Within ML-HSE06 hybrid DFT, the (10-10) surface of SrCoF6 (space group R-3m) (from the bulk band edges) is found to have an ionization potential of 10.66 eV.
The (221) surface plane of NiScON (space group P4/mmm) (from the bulk band edges) was studied in ML-HSE06 hybrid DFT, where its ionization potential equals 4.26 eV.
Within ML-r2SCAN+rVV10, the (511̄) surface plane of Rb₃YAc₂Te₆ (space group C2/m) (from the bulk band edges) is found to have an ionization potential of 4.68 eV.
The (121) surface plane of Sr₂HgWO₆ (space group P1) (from the bulk band edges) was studied in ML-r2SCAN meta-GGA, where its ionization potential equals 6.30 eV.
The (101̄0) surface plane of LiCrO₂ (space group P3̄m1) (from the bulk band edges) was studied in ML-HSE06 hybrid DFT, where its ionization potential equals 6.10 eV.
Within ML-HSE06 hybrid DFT, the (001) surface plane of MnH₂Se₄O₁₄ (space group P2₁/c) (from the bulk band edges) is found to have an ionization potential of 9.02 eV.
Within ML-HSE06 hybrid DFT, the (110) surface plane of Rb₃Ca₂I₇ (space group F4̄3m) (from the bulk band edges) is found to have an ionization potential of 6.72 eV.
Within ML-r2SCAN+U, the (101) surface of NiCl2·2H2O (space group C2/m) (from the bulk band edges) is found to have an ionization potential of 7.32 eV.
The (201̄) surface plane of Li₄Ca₄Si₂S₅ (space group C2) (from the bulk band edges) was studied in ML-r2SCAN+rVV10, where its ionization potential equals 3.56 eV.
Within ML-HSE06 hybrid DFT, the (102) surface plane of Sr₂YGaO₅ (space group P2₁/c) (from the bulk band edges) is found to have an ionization potential of 5.94 eV.
The (01-15) surface of Lu4Hf3O12 (space group R-3) (from the bulk band edges) was studied in ML-HSE06 hybrid DFT, where its ionization potential equals 7.34 eV.
Within ML-HSE06 hybrid DFT, the (110) surface plane of KAg₂PS₄ (space group I4̄2m) (from the bulk band edges) is found to have an ionization potential of 4.68 eV.